{"formula": "Li₂Mg₇", "sg": "C2/m, monoclinic", "xc": "ML-r²SCAN+rVV10", "shear modulus G [GPa]": 18.8}
{"formula": "Sr3(BO3)2", "sg": "R-3c", "case": "La on Sr's site, in the growth that favours it most", "xc": "ML-r²SCAN with HSE06 band edges", "remark": "further charges may be stable", "formation energy (E_F = E_g/2) [eV]": -0.59}
{"formula": "Cu2NiSn9Rh3Au", "sg": "P3m1", "case": "(11-20) surface", "xc": "ML-r²SCAN+rVV10", "γ_surf [J/m2]": 1.18}
{"formula": "NiAl (110)/BaO-terminated BaSnO₃ (001)", "xc": "ML-r²SCAN+rVV10 with HSE06 band edges", "electron Schottky barrier [eV]": -0.52}
{"formula": "hexagonal Re (0001)/orthorhombic AlGaN₂ (010) [wurtzite (10-10)] interface", "xc": "ML-r²SCAN+rVV10 with HSE06 band edges", "remark": "this method failed a lab check", "electron Schottky barrier [eV]": 1.94}
{"formula": "VRh₃ on top of CdS (10-10)", "xc": "ML-r²SCAN with HSE06 band edges", "remark": "this method failed a lab check", "electron Schottky barrier [eV]": 0.21}
{"formula": "InCN3H3", "sg": "P63/m", "xc": "ML-r2SCAN", "remark": "without LO-TO splitting", "highest phonon wavenumber at q = 0 (without LO–TO splitting) [cm^-1]": 3775}
{"formula": "Zn₄MgTiGa₂", "sg": "P-4m2, tetragonal", "xc": "ML-PBEsol", "shear modulus G [GPa]": 43.4}
{"formula": "Mo₂B on top of AlP (001)", "xc": "ML-r²SCAN with HSE06 band edges", "remark": "this method failed a lab check", "electron Schottky barrier [eV]": 0.67}
{"formula": "KTaO₃/CaTiO₃ interface, coherently strained to (001)-oriented LSAT", "xc": "an ML model of a dielectric-dependent hybrid + spin-orbit coupling", "remark": "this method failed a lab check", "VBM of the first layer relative to the second layer [eV]": -0.26}
{"formula": "Cs₂RbV₃F₁₂", "sg": "P-1, triclinic", "xc": "ML-HSE06", "estimated energy gap [eV]": 3.22}
{"formula": "Pnma SrY2O4(001) on I41/amd YSi2(103)", "xc": "ML-r²SCAN+rVV10", "remark": "this method failed a lab check", "work of separation W_sep [J/m2]": 1.22}
{"formula": "trigonal Ge₂As₂Te₅ (0001)/orthorhombic GdScO₃ (100)", "xc": "ML-r²SCAN+rVV10", "remark": "this method failed a lab check", "work of separation W_sep [J/m2]": 0.39}
{"formula": "LiScSeS", "sg": "P3m1, trigonal", "xc": "ML-r2SCAN", "shear modulus G [GPa]": 25.3}
{"formula": "WN2", "sg": "Cm", "case": "(201) surface", "xc": "ML-r2SCAN", "ionization potential [eV]": 5.96}
{"formula": "Er2SnTe", "sg": "I41/amd", "xc": "ML-r²SCAN+rVV10", "ΔH_f [eV atom⁻¹]": -1.24}
{"formula": "monolayer PdS₂/TaC (100) interface", "xc": "ML-r²SCAN+rVV10", "work of adhesion W_adh for rigid separation [J/m2]": 1.19}
{"formula": "NaZnBiSe₃", "sg": "Cm, monoclinic", "case": "Bi vacancy", "xc": "ML-HSE06", "remark": "further charges may be stable", "ε(-/0) − E_v [eV]": 0.47}
{"formula": "cubic SrZrO₃ (100)/cubic PbSe (100) heterojunction", "xc": "ML-r²SCAN+rVV10 with HSE06 band edges", "VBM of the film relative to the substrate [eV]": -2.39}
{"formula": "amorphous HfO₂–SiO₂–ZrO₂ (74 mol% HfO₂, 20 mol% SiO₂, 6 mol% ZrO₂)", "xc": "ML-r²SCAN+rVV10", "remark": "a learned potential made the glass", "formation energy per atom [eV atom⁻¹]": -3.56}
{"formula": "monolayer arsenene/Cu (100) interface", "xc": "ML-r²SCAN+rVV10 with HSE06 band edges", "remark": "this method failed a lab check", "electron Schottky barrier [eV]": 0.70}
{"formula": "Mn₄Co₈Si₃P", "sg": "I4/mmm, tetragonal", "xc": "ML-r2SCAN", "estimated energy gap [eV]": 0.00}
{"formula": "RbMgF3", "sg": "Pm-3m", "xc": "ML-rev-vdW-DF2", "ΔH_f [eV atom⁻¹]": -3.42}
{"formula": "tetragonal TiAl (101)/orthorhombic Sr₂SnS₄ (100) interface", "xc": "ML-r²SCAN+rVV10 with HSE06 band edges", "remark": "this method failed a lab check", "electron Schottky barrier [eV]": 0.82}
{"formula": "Sc5Ag4Ga", "sg": "P4/mmm", "xc": "ML-r2SCAN", "bulk modulus [GPa]": 88}
{"formula": "RhTi₆N₄", "sg": "Cmcm, orthorhombic", "xc": "ML-r2SCAN", "shear modulus G [GPa]": 133}
{"formula": "amorphous Ge₂₆Sb₂₃Te₅₁ (at.%)", "xc": "ML-r²SCAN+rVV10", "remark": "a learned potential made the glass", "elastic modulus (E) [GPa]": 24.8}
{"formula": "Fr₆Na₃Mn₂Cr₃F₂₂", "sg": "C2/c, monoclinic", "xc": "ML-HSE06", "high-frequency dielectric constant ε_∞": 2.33}
{"formula": "Be on top of InP (001)", "xc": "ML-r2SCAN", "interfacial energy γ [J/m2]": 1.44}
{"formula": "CdAl₂S₄", "sg": "I-4, tetragonal", "case": "S on the Cd site", "xc": "ML-DD-RSH-CAM", "remark": "further charges may be stable", "ε(0/+) − E_v [eV]": 1.31}
{"formula": "KNbO₃/Sr₀.₅Pb₀.₅TiO₃ interface, coherently strained to (001)-oriented Sr₀.₅Pb₀.₅TiO₃", "xc": "an ML model of a dielectric-dependent hybrid + spin-orbit coupling", "remark": "this method failed a lab check", "VBM of the first layer relative to the second layer [eV]": -1.05}
{"formula": "tetragonal NbRu (101)/cubic PbSe (110), fit 2", "xc": "ML-r²SCAN+rVV10", "remark": "this method failed a lab check", "work of separation W_sep [J/m2]": 2.04}